# ML estimates for possibly hypothetical materials (not calculations)

| Compound | Symmetry | Theory | Daylight transmission at 10 nm thickness [%] |
|---|---|---|---|
| Y-Ru-Sn compound Y3Ru2Sn3 | Cmcm | ML-r²SCAN | 30.7 |